Formula	Space group	Case	Method	Remark	Result
Sc4NiCo	P4/mmm	-	ML-r²SCAN	-	predicted energy band gap 0.00 eV
Hf0.65P0.32B0.03O1.614N0.354 glass	-	-	ML-r²SCAN	a learned potential made the glass	static relative permittivity 13.5
C14H10I2Cu2N4	P2_1/c	-	ML-r²SCAN+rVV10	-	electron effective mass 5.5 mₑ
MgEuB5O10	P-1	-	ML-r²SCAN	without LO-TO splitting	highest Γ-point phonon frequency 1530 cm⁻¹
Mg	I4/mmm	isolated Cu solute atom	ML-r²SCAN	-	solution enthalpy referenced to the pure solute element 0.32 eV
GaAcO3	Pm-3m	-	ML-evGW0	-	predicted energy band gap 5.57 eV
Y5N3S2	R-3m	-	ML-r²SCAN	-	formation enthalpy -2.11 eV/atom
Cu3ScMg3Ca	F-43m	-	ML-r²SCAN	-	rigidity modulus 25.2 GPa